Task: estimate the ML-r²SCAN+rVV10 result for a (1 1 0)-oriented surface of tetragonal HgSr2S3 in I4/mmm, no. 139.
Answer: ionization energy 4.78 eV

Task: estimate the ML-r²SCAN result for a (21-31)-oriented surface of trigonal Ni2SrF6 in P-31m, no. 162.
Answer: ionization energy 6.39 eV

Q: What does ML-r²SCAN+rVV10 give for a (1 0 0)-oriented surface of monoclinic C10H16N2O3S4 in C2/c, no. 15?
A: The ionization energy is 4.95 eV.

Q: What does ML-r²SCAN give for a (1 1 0)-oriented surface of monoclinic terbium pyrosilicate in C2/m, no. 12 (remark: 4f levels left out)?
A: The ionization energy is 6.61 eV.

Task: estimate the ML-r²SCAN+rVV10 result for a (10-10)-oriented surface of trigonal HgRbI3 in P3121, no. 152.
Answer: ionization energy 6.13 eV

Q: What does ML-r²SCAN give for the (100) surface of AlCrSb2O8 in Imm2?
A: The ionization energy is 6.71 eV.

Q: What does ML-r²SCAN give for a (1 0 4)-oriented surface of tetragonal Hg2Ba9Se9 in I4/mmm, no. 139?
A: The ionization energy is 4.04 eV.

Q: What does ML-r²SCAN give for a (0 1 0)-oriented surface of monoclinic MoCuZr3Mg2N7 in Cc, no. 9?
A: The ionization energy is 3.47 eV.

Q: What does ML-r²SCAN give for the (100) surface of Ra2Na2GaCo2BO10 in C2/c?
A: The ionization energy is 4.36 eV.

Task: estimate the ML-r²SCAN+U+rVV10 result for a (0 0 1)-oriented surface of triclinic BiSiF6 in P-1, no. 2.
Answer: ionization energy 7.64 eV

Task: estimate the ML-r²SCAN+rVV10 result for the (0001) surface of Tl6Te2O in P-3.
Answer: ionization energy 4.28 eV

Q: What does ML-r²SCAN+rVV10 give for a (10-12)-oriented surface of hexagonal Si2Se3 in P6122, no. 178?
A: The ionization energy is 5.52 eV.

Task: estimate the ML-r²SCAN result for a (3 1 1)-oriented surface of cubic CrSi2N4 in Fd-3m, no. 227.
Answer: ionization energy 4.96 eV

Task: estimate the ML-r²SCAN result for a (0 1 0)-oriented surface of orthorhombic Mg2RaO3 in Cmc21, no. 36.
Answer: ionization energy 4.03 eV

Task: estimate the ML-r²SCAN result for the (11-20) surface of K3MgTiBr9 in P63.
Answer: ionization energy 6.38 eV

Q: What does ML-r²SCAN give for a (4 0 -1)-oriented surface of monoclinic PbPdNi2Se2F15 in C2/c, no. 15?
A: The ionization energy is 7.54 eV.

Q: What does ML-r²SCAN+rVV10 give for a (0 0 1)-oriented surface of monoclinic TlHTe2O7 in P21/c, no. 14?
A: The ionization energy is 7.51 eV.

Q: What does ML-r²SCAN+D4 give for a (1 0 0)-oriented surface of monoclinic KSbSe2 in C2/c, no. 15?
A: The ionization energy is 4.80 eV.

Task: estimate the ML-r²SCAN result for a (1 0 -1)-oriented surface of monoclinic Mg2Ti2SO12B2 in C2, no. 5.
Answer: ionization energy 7.38 eV

Q: What does ML-r²SCAN give for the (101) surface of Ra8HfZr7O24 in I4/mmm?
A: The ionization energy is 4.64 eV.

Q: What does ML-r²SCAN give for a (0 1 1)-oriented surface of triclinic AuLiCs2Cl6 in P-1, no. 2?
A: The ionization energy is 6.63 eV.

Q: What does ML-r²SCAN+rVV10 give for a (01-11)-oriented surface of trigonal MgSr3As6O18I2 in P3, no. 143?
A: The ionization energy is 6.40 eV.

Task: estimate the ML-r²SCAN result for the (010) surface of PbGdBiTiO6 in Pc.
Answer: ionization energy 5.51 eV

Q: What does ML-r²SCAN+U give for a (1 0 0)-oriented surface of monoclinic MnK3O3 in P21/c, no. 14?
A: The ionization energy is 1.94 eV.